Surrogate-model predictions for real and hypothetical materials (not first-principles results):

At the ML-r2SCAN meta-GGA level, trigonal Y3Al2Ga10Ni9Au2 (P-3m1, #164) shows a resistivity times mean free path of 12 ×10⁻¹⁶ Ω m².

At the ML-r2SCAN meta-GGA level, tetragonal Sc3TaPd2 (P4/mmm, #123) shows an interband ε2 (0.5 eV) of 73.

According to ML-r2SCAN+rVV10, orthorhombic Y9Bi15IrPt17Se6 (Cmm2, #35) has a permittivity at 633 nm (ε2) of 18.

According to ML-r2SCAN meta-GGA, monoclinic Y6AlN2O3 (C2/m, #12) has an elastic constant (C11) of 233 GPa.